Machine-learning estimates, not calculations

formula & theory & remark & work of separation [J m-2] \\
\hline
Fm-3m Ir(110) on Fddd BaAu2P4(001) & surrogate r2SCAN+rVV10 & this method failed a lab check: work of separation & 3.68 \\
Pnma Cr$_3$C$_2$(100)/P6/mmm NbB$_2$(0001) & surrogate r2SCAN+rVV10 & - & 5.36 \\
R3m Sb$_2$TeSe$_2$(0001)/R$\bar{3}$c AlF$_3$(01$\bar{1}$2) & surrogate r2SCAN+rVV10 & - & 0.21 \\
C2/m TaSb$_2$(001)/P4$_2$/mnm V$_8$N(100) & surrogate r2SCAN+rVV10 & - & 4.18 \\